Surrogate-model predictions

| Compound | Symmetry | Case | Method | Remark | Result |
|---|---|---|---|---|---|
| m-HfO2 | - | oxygen self-interstitial complexed with a vacant hafnium site | ML-predicted HSE06 hybrid DFT | shallow levels aren't counted | E_CBM - E(0/2-) 3.71 eV |
| bixbyite In2O3 | Ia-3, #206 | magnesium substituting for indium complexed with bromine substituting for oxygen | ML-estimated HSE06 hybrid DFT | shallow levels aren't counted | E_CBM - E(3+/2+) 2.24 eV |
| wurtzite AlN | - | arsenic substituting for nitrogen complexed with an aluminum-on-nitrogen antisite defect | estimated HSE06 hybrid DFT | shallow levels aren't counted | E_CBM - E(-/2-) 0.8 eV |